These calculated values have been blurred a little, so none is exact.

At the approximate DFT (r2SCAN) level, the solute segregation energy ΔE$_{seg}$ referenced to a bulk-like site in Ge for Na as an interstitial at the interface of GaAs on Ge(001) (0.78×10¹⁴ per cm²) is about 0.01 eV.
We report the approximate DFT (r2SCAN) energy to transfer the dopant from the In$_{0.5}$Ga$_{0.5}$As interior to the interface for an interstitial chlorine atom at the interface of In$_{0.5}$Ga$_{0.5}$As grown on (001)-oriented InP (1.43 x 10^14 cm^-2) (remark: a nearly equal site gives another shift) as 0.1 eV.
The approximate hybrid DFT (HSE06) number for the solute segregation energy ΔE$_{seg}$ referenced to a bulk-like site in Si of Sb replacing Ge or Si at the interface between Si$_{0.75}$Ge$_{0.25}$ and the Si(110) substrate (1.19 x 10^14 cm^-2) (remark: the alloy is an ordered stand-in) is -0.03 eV.
According to approximate DFT (r2SCAN), the solute segregation energy ΔE$_{seg}$ referenced to a bulk-like site in Si for Pb replacing Ge or Si at the interface between Si$_{0.5}$Ge$_{0.5}$ and the Si(001) substrate (0.84 x 10^14 cm^-2) (remark: the alloy is an ordered stand-in) equals about 0.0 eV.
